Estimates for ideal, clean interfaces

According to surrogate r2SCAN+rVV10, GeSb2Te4(0001) covered by CdCl2(0001) has a work of separation per unit area of 0.2 J/m2.
At the surrogate r2SCAN+rVV10 level, Cmcm Fe3Al2Si4(021) on P63mc InN(10-10) (remark: this method failed a lab check: work of separation) shows a work of separation per unit area of 2.45 J/m2.
According to surrogate r2SCAN+rVV10, rhombohedral Al2O3(01-12) covered by MgCu2(100) (remark: this method failed a lab check: work of separation) has a work of separation per unit area of 1.49 J/m2.
According to surrogate r2SCAN+rVV10, Pnma IrGe(101) on P4/mmm MnPd(101) has a work of separation per unit area of 2.97 J/m2.
At the surrogate r2SCAN+rVV10 level, VNi3(112) covered by Sc3InN(110) shows a work of separation per unit area of 2.88 J/m2.
At the surrogate r2SCAN+rVV10 level, P-62m CaP(10-10) on Amm2 BaTiO3(010) shows a work of separation per unit area of 1.29 J/m2.
At the surrogate r2SCAN+rVV10 level, ScRh3(111) covered by ZrW2(111) shows a work of separation per unit area of 5.35 J/m2.
According to surrogate r2SCAN+rVV10, P63/mcm Hf5Ge3(10-10) on R-3m RbSmO2(10-14) (remark: this method failed a lab check: work of separation) has a work of separation per unit area of 1.55 J/m2.
At the surrogate r2SCAN+rVV10 level, BaGeO3(001) covered by ZrIr3(111) (remark: this method failed a lab check: work of separation) shows a work of separation per unit area of 1.43 J/m2.
At the surrogate r2SCAN+rVV10 level, Cmcm YGe3(001) on Fm-3m LiBr(110) (remark: this method failed a lab check: work of separation) shows a work of separation per unit area of 0.5 J/m2.
According to surrogate r2SCAN+rVV10, RuAl(100) covered by Ti4O5(001) has a work of separation per unit area of 5.33 J/m2.
At the surrogate r2SCAN+rVV10 level, Sb(0001) covered by YSi(010) shows a work of separation per unit area of 1.21 J/m2.
At the surrogate r2SCAN+rVV10 level, Cr2AlC(0001) covered by Fe4N(100) shows a work of separation per unit area of 5.48 J/m2.
At the surrogate r2SCAN+rVV10 level, cubic TaN(100) covered by TiAlN2(110) [rock salt (100)] shows a work of separation per unit area of 1.49 J/m2.
At the surrogate r2SCAN+rVV10 level, KMgF3(100) covered by Ni3Si(100) (remark: this method failed a lab check: work of separation) shows a work of separation per unit area of 0.78 J/m2.
At the surrogate r2SCAN+rVV10 level, Cu3NbS4(110) covered by NdAlO3(10-14) shows a work of separation per unit area of 1.17 J/m2.
According to surrogate r2SCAN+rVV10, Sc2Te3(001) covered by Pb(100) (remark: this method failed a lab check: work of separation) has a work of separation per unit area of 0.52 J/m2.
At the surrogate r2SCAN+rVV10 level, HfH2(112) covered by Ni3Ge(100) shows a work of separation per unit area of 3.82 J/m2.
According to surrogate r2SCAN+rVV10, I4/mcm Nb5Si3(101) on I4/mmm KAgO(101) (remark: this method failed a lab check: work of separation) has a work of separation per unit area of 1.84 J/m2.
According to surrogate r2SCAN+rVV10, Pmmn CuTe(001) on Fm-3m Cu(110) has a work of separation per unit area of 1.2 J/m2.
At the surrogate r2SCAN+rVV10 level, Cs2TeBr6(111) covered by MgAg(111) (remark: this method failed a lab check: work of separation) shows a work of separation per unit area of 0.98 J/m2.
According to surrogate r2SCAN+rVV10, Li2Te(111) covered by PtF4(010) has a work of separation per unit area of 1.58 J/m2.
At the surrogate r2SCAN+rVV10 level, LiO(10-12) covered by Zr3AlN(001) (remark: this method failed a lab check: work of separation) shows a work of separation per unit area of 6.86 J/m2.
According to surrogate r2SCAN+rVV10, trigonal La2O3(0001) covered by Th2N2Te(101) has a work of separation per unit area of 0.94 J/m2.
According to surrogate r2SCAN+rVV10, Fd-3m YIr2(110) on Pna21 ZnSiN2(010) (remark: this method failed a lab check: work of separation) has a work of separation per unit area of 2.4 J/m2.
At the surrogate r2SCAN+rVV10 level, SrSnO3(010) covered by LaSF(001) shows a work of separation per unit area of 1.6 J/m2.
According to surrogate r2SCAN+rVV10, CuAu3(111) covered by CoPt(100) has a work of separation per unit area of 3.12 J/m2.
According to surrogate r2SCAN+rVV10, trigonal SiO2(10-11) covered by ScAlN2(110) [wurtzite (10-10)] has a work of separation per unit area of 2.67 J/m2.
According to surrogate r2SCAN+rVV10, LaPb3(111) covered by FeNi(001) has a work of separation per unit area of 2.11 J/m2.
At the surrogate r2SCAN+rVV10 level, Ge(111) covered by CuInSe2(101) shows a work of separation per unit area of 1.16 J/m2.
At the surrogate r2SCAN+rVV10 level, IrGe(101) covered by SrPd5(10-10) shows a work of separation per unit area of 3.12 J/m2.
At the surrogate r2SCAN+rVV10 level, Co2Si(101) covered by hexagonal C(0001) shows a work of separation per unit area of 0.79 J/m2.